Machine-learning estimates for real and hypothetical materials (not simulated directly)

| Compound | Space group | System | Functional | Remark | Result |
|---|---|---|---|---|---|
| Ca2LaAg3 | P4/mmm | - | ML-r2SCAN meta-GGA | - | plasma frequency 4.54 eV |
| Ba3Te2O9 | P63/mmc | C on O's site | ML-HSE06 hybrid DFT | further charges may be stable | transition level above valence band (0/-1) 3.44 eV |
| a-Si0.54Y0.3Ta0.16OxNy (N/(N+O) = 0.34) | - | - | ML-r2SCAN meta-GGA | a learned potential made the glass | formation energy -2.49 eV/atom |
| Cs2Sr2SbAsO6 | P3_1 | - | ML-r2SCAN meta-GGA | - | mean electron effective mass 1.11 m_e |
| RhSb2 | P-6m2 | - | ML-r²SCAN+rVV10 | without LO-TO splitting | highest zone-center phonon frequency 207 cm-1 |
| K2GaSb2 | Pnma | - | ML-r²SCAN and r²SCAN+rVV10 | - | static dielectric constant 10.5 |
| interface between ZrAl3 and AlN(0001) | - | - | ML-r2SCAN meta-GGA | - | interface energy 1.99 J/m² |
| SrNiSi2O6 | C2/c | - | ML-r²SCAN+U and HSE06 | - | static dielectric constant 8.0 |
| tetragonal HfSiO4(110)/cubic Si(111) stack | - | - | ML-r²SCAN+rVV10 with HSE06 band edges | - | valence offset (film less substrate) -4.85 eV |
| Pt(111)/single-layer SnO junction | - | - | ML-r²SCAN+rVV10 with HSE06 band edges | this method failed a lab check | electron barrier 1.79 eV |
| CdSc2F8 | C2/m | - | ML-r2SCAN meta-GGA | - | mean lattice thermal conductivity with one isotope of each element at 300 K by the Boltzmann equation in r2SCAN 3.3 W/(m K) |
| Bi4Si3O12 | I-43d | interstitial Pt | an ML model of the study of a defect (r²SCAN, against HSE06's band edges) | further charges may be stable | defect's formation energy in mid-gap, under the growth that favours it 3.32 eV |